Approximate values: calculated results with some random noise added.

According to approximate DFT-HSE06, the Eb (neutral defects, energy released on pairing) for an interstitial hydrogen atom complexed with a substitutional yttrium impurity at the hafnium site in ferroelectric orthorhombic hafnium dioxide equals about 4.84 eV.
Modelling a substitutional tantalum impurity at the tungsten site complexed with a substitutional nitrogen impurity at the sulfur site in 2H-tungsten disulphide (P6_3/mmc, no. 194) with approximate DFT-HSE06, one finds that the Eb (neutral defects, energy released on pairing) is about -0.57 eV.
Estimated Eb (neutral defects, energy released on pairing) for a substitutional oxygen impurity at the nitrogen site complexed with a substitutional oxygen impurity at the nitrogen site in h-boron nitride (P6_3/mmc, no. 194) (approximate DFT-HSE06): about 2.34 eV.
Next is an interstitial lithium atom complexed with a substitutional magnesium impurity at the gallium site in zinc-blende gallium(III) arsenide, where approximate DFT-HSE06 puts the Eb (neutral defects, energy released on pairing) at about 1.47 eV.
If approximate DFT-HSE06 is used for an interstitial hydrogen atom complexed with a substitutional tungsten impurity at the hafnium site in HZO (Pc, no. 7, long-range-ordered alloy), the resulting Eb (neutral defects, energy released on pairing) is about 1.36 eV.
If approximate DFT-HSE06 is used for a substitutional sulfur impurity at the oxygen site complexed with a substitutional indium impurity at the gallium site in monoclinic gallia, the resulting Eb (neutral defects, energy released on pairing) is 0.11 eV.
At the approximate DFT-HSE06 level, the Eb (neutral defects, energy released on pairing) for a substitutional niobium impurity at the titanium site complexed with a substitutional fluorine impurity at the oxygen site in anatase titania (I4_1/amd, no. 141) is -0.13 eV.
The Eb (neutral defects, energy released on pairing) that approximate DFT-HSE06 assigns to a substitutional phosphorus impurity at the carbon site complexed with a substitutional fluorine impurity at the carbon site in 4H-silicon carbide is about 1.82 eV.
Estimated Eb (neutral defects, energy released on pairing) for an interstitial hydrogen atom complexed with a substitutional calcium impurity at the aluminum site in alpha-aluminium oxide (approximate DFT-HSE06): 5.9 eV.
